Values estimated by a neural network for possibly hypothetical materials (not first-principles results).

Calculations on Bi3GaSe6 (R3m, No. 160) with ML-r²SCAN+rVV10 yield an effective mass (holes) of 0.6 mₑ.
Calculations on a film of CrCd on amorphous ZrO2 with ML-r2SCAN meta-GGA (remark: a learned potential made the glass; this method failed a lab check) yield an effective metal work function of 3.9 eV.
Calculations on ZnAu2O4 (C2/m, No. 12) with ML-r2SCAN meta-GGA yield a mean linear CTE at 300 K of 11 ppm/°C.
With ML-r2SCAN meta-GGA, we obtain for CoNbMo2 (Fm-3m) an intraband plasma frequency of 5.0 eV.
Calculations on molybdenum in palladium at 400 K with ML-r2SCAN meta-GGA yield a free energy of grain boundary segregation of -0.2 eV.
With ML-r2SCAN meta-GGA, we obtain for a (001) slab of HfFe2Co2Ni (P4/nmm, No. 129) an electron work function of 4.4 eV.
With ML-r²SCAN+U, we obtain for LaCoInO5 (Pbam, No. 55) an elastic shear modulus of 62 GPa.
Calculations on NiTe2/ML PtSe2 with ML-r²SCAN+rVV10 with HSE06 band edges (remark: this method failed a lab check) yield an electron injection barrier of 0.7 eV.